Machine-learning estimates, not calculations

crystal	space group	system	method	binding energy Eb (positive = bound) for Fermi level in the middle of the gap [eV]
monoclinic hafnium oxide	No. 14	Co interstitial complexed with the H interstitial	ML-estimated hybrid DFT (HSE06)	-0.01